Neural-network predictions for possibly hypothetical materials (not first-principles results):

Crystal & Functional & Remark & ΦBn [eV] \\
\hline
B13C2(0001) [R-3m]/CdS(100) [F-43m] Schottky contact & ML-r2SCAN+rVV10 with HSE06 band edges & this method failed a lab check & 0.4 \\
Nb5Se4(100) [I4/m]/ZrO2(001) [P42/nmc] Schottky contact, lattice match 2 & ML-r2SCAN+rVV10 with HSE06 band edges & this method failed a lab check & 1.0 \\
NbSi2(0001) [P6222]/ZnSiO3(010) [C2/c] Schottky contact & ML-r2SCAN+rVV10 with HSE06 band edges & this method failed a lab check & 1.5 \\
MgAg(110) [Pm-3m]/AlN(10-10) [P63mc] Schottky contact, lattice match 2 & ML-r2SCAN+rVV10 with HSE06 band edges & this method failed a lab check & 2.9 \\
TiSi2(111) [Fddd]/ZnV2O6(201) [C2/m] Schottky contact & ML-r2SCAN+rVV10 with HSE06 band edges & this method failed a lab check & 0.5 \\
TiAl(001) [P4/mmm]/HfSe3(101) [P21/m] Schottky contact & ML-r2SCAN+rVV10 with HSE06 band edges & this method failed a lab check & 0.3 \\
Cmcm ScSi(010) on I4/mmm SnF4(001) & ML-r2SCAN+rVV10 with HSE06 band edges & this method failed a lab check & 0.0 \\
Ta(110) [Im-3m]/AgYTe2(001) [P-421m] Schottky contact & ML-r2SCAN+rVV10 with HSE06 band edges & this method failed a lab check & 0.4 \\